Machine-learning estimates, not calculations

- rutile-type RuO2 (100)/triclinic CaGe2O5 (010) stack: ML-predicted r2SCAN+rVV10 (remark: this method failed a lab check: work of separation) work of separation 1.25 J/m²
- tetragonal Nb5Te4 (100)/orthorhombic Zr3AlN (001) stack: ML-predicted r2SCAN+rVV10 work of separation 0.98 J/m²
- face-centered cubic Al (110)/half-Heusler TaRuSb (110) stack: ML-predicted r2SCAN+rVV10 (remark: this method failed a lab check: work of separation) work of separation 2.51 J/m²
- cubic TaC (100)/orthorhombic TiGe2 (111) stack: ML-predicted r2SCAN+rVV10 work of separation 1.37 J/m²
- P63/mmc Cd(10-11) on R-3c Zr3O(11-23): ML-predicted r2SCAN+rVV10 work of separation 2.68 J/m²
- cubic ZrRu (111)/tetragonal MgSiAs2 (100) stack: ML-predicted r2SCAN+rVV10 (remark: this method failed a lab check: work of separation) work of separation 3.55 J/m²
- hexagonal Mo2GaC (0001)/orthorhombic GdAlO3 (110) stack: ML-predicted r2SCAN+rVV10 (remark: this method failed a lab check: work of separation) work of separation 2 J/m²
- L12 ScRh3 (110)/orthorhombic Ru2Si (100) stack: ML-predicted r2SCAN+rVV10 work of separation 5.05 J/m²
- W (110) deposited on BaSO4 (100): ML-predicted r2SCAN+rVV10 (remark: this method failed a lab check: a work of adhesion's change between two substrates) work of separation 0.74 J/m²
- hexagonal Mg (0001)/cubic V3Sn (111) stack: ML-predicted r2SCAN+rVV10 work of separation 2.26 J/m²
- hexagonal Tb (0001)/corundum-type Cr2O3 (0001) stack: ML-predicted r2SCAN+rVV10 (remark: this method failed a lab check: work of separation) work of separation 3.42 J/m²
- hexagonal MoC (11-20)/trigonal Ti2O (10-10) stack: ML-predicted r2SCAN+rVV10 work of separation 5.81 J/m²
- orthorhombic Cr3C2 (001)/cubic TiIr3 (110) stack: ML-predicted r2SCAN+rVV10 work of separation 5.48 J/m²
- anti-ThCr2Si2-type Gd2BiO2 (101)/hexagonal TiSe (10-10) stack: ML-predicted r2SCAN+rVV10 work of separation 1.02 J/m²
- F-43m ZnS(110) on Pm-3m RbHgF3(110): ML-predicted r2SCAN+rVV10 work of separation 1.12 J/m²
- Ce (001) deposited on Ti-terminated Ti2SnC (0001): ML-predicted r2SCAN+rVV10 (remark: this method has passed no lab check, and failed one on pairs that react) work of separation 2.84 J/m²
- B2 TbZn (111)/orthorhombic Si2N2O (010) stack: ML-predicted r2SCAN+rVV10 (remark: this method failed a lab check: work of separation) work of separation 3.3 J/m²
- Cu3Au-type VIr3 (111)/cubic Ir (100) stack: ML-predicted r2SCAN+rVV10 work of separation 5.74 J/m²
- R-3m PdCoO2(01-12) on P42/mnm MnO2(110): ML-predicted r2SCAN+rVV10 (remark: this method failed a lab check: work of separation) work of separation 2.29 J/m²
- tetragonal Cr5B3 (001)/cubic CoSi2 (110) stack: ML-predicted r2SCAN+rVV10 work of separation 5.04 J/m²
- Ag (001) deposited on LaInO3 (010): ML-predicted r2SCAN+rVV10 (remark: this method failed a lab check: a work of adhesion's change between two substrates) work of separation 1.62 J/m²
- trigonal Ti2O (10-10)/hexagonal WC (10-10) stack: ML-predicted r2SCAN+rVV10 work of separation 5.97 J/m²
- Ce(001) on Si3N4(0001) (α-silicon nitride structure): ML-predicted r2SCAN+rVV10 (remark: this method failed its lab check) work of separation 2.99 J/m²
- cubic LuNiSb (110)/cubic NbRuSb (110) stack: ML-predicted r2SCAN+rVV10 work of separation 3.71 J/m²
- Pm-3m HfIr3(111) on Im-3m Ta(110): ML-predicted r2SCAN+rVV10 work of separation 5.73 J/m²
- Fm-3m NaF(100) on F-43m YPtSb(100): ML-predicted r2SCAN+rVV10 work of separation 0.51 J/m²
- rhombohedral As (0001)/cubic V3Si (111) stack: ML-predicted r2SCAN+rVV10 work of separation 3.35 J/m²
- cubic ZrRu (110)/monoclinic CuAl (001) stack: ML-predicted r2SCAN+rVV10 work of separation 3.48 J/m²
- body-centered cubic W (111)/tetragonal Hf5Te4 (100) stack: ML-predicted r2SCAN+rVV10 work of separation 2.79 J/m²
- orthorhombic NiGe (001)/rhombohedral InSe (0001) stack: ML-predicted r2SCAN+rVV10 (remark: this method failed a lab check: work of separation) work of separation 0.37 J/m²
- hexagonal Ta2AlC (0001)/hexagonal CdS (10-10) stack: ML-predicted r2SCAN+rVV10 (remark: this method failed a lab check: work of separation) work of separation 2.38 J/m²
- Re (0001) deposited on Zr-terminated ZrB2 (0001): ML-predicted r2SCAN+rVV10 (remark: this method has passed no lab check, and failed one on pairs that react) work of separation 4.93 J/m²